Estimates, from a fitted model

Columns: ML-estimated formation enthalpy [eV atom⁻¹]; ML-estimated average volume per atom [Å³]; ML-estimated heat conductivity [W/m·K]
SiBi is 0.04 27.8 10.8
DyNb2MnSbO10 is -2.71 12.35 1.69
InBa$_5$Ge$_2$ClO$_{10}$ is -2.68 18.31 1.44
AgSb3 is 0.02 27.4 11.3
Gd$_2$C$_3$ is -0.38 14.41 4.29
Cs$_2$Se is -1.32 44.1 0.78
MgHf is -0.01 22.3 28.8
CdK$_4$Br$_6$ is -1.80 33.1 0.64
Hg$_2$Mg$_3$ is -0.20 21.4 36.8
YbGa2Zn is -0.46 19.16 25.8
MgSi$_2$ is -0.03 20.1 15.0
Zn2S3O8 is -1.50 13.49 1.91
CdRe$_2$O$_8$ is -1.58 17.30 2.34
Hf$_2$O$_3$ (R$\bar{3}$c) is -3.37 12.04 9.6
VSmOF$_6$ is -3.43 13.71 1.58
Ag3Na(TeO4)2 is -0.96 13.52 1.26
Gd$_6$SO$_{12}$ is -3.47 13.91 2.55
NaSbO$_2$ is -1.68 15.88 2.82
Sr$_3$N$_2$ is -0.70 22.8 2.41
Rb5AsLaGeP3 is -0.69 32.9 0.72
InAs3 is -0.09 23.1 1.74
WCs$_2$O$_4$ is -2.35 23.1 1.13
Bi$_3$Ba$_5$ is -1.05 43.8 0.88
Gd2Fe5Ir3 is -0.33 15.85 11.5
Sc0.4Y1.6S3 is -2.35 22.7 1.88
Cr0.98Fe0.02I3 (R-3) is -0.56 33.1 1.04
CdBr3 is -0.94 29.9 0.79
PdCd$_2$Rb$_2$Br$_8$ is -1.21 31.9 0.51
ErH3 is -0.62 9.24 6.7
K6CuPd2F16 is -2.38 15.05 1.18
Rh$_2$AlMn is -0.72 13.73 26.2
Al$_3$Hf$_5$ (P6$_3$/mcm) is -0.38 19.89 8.1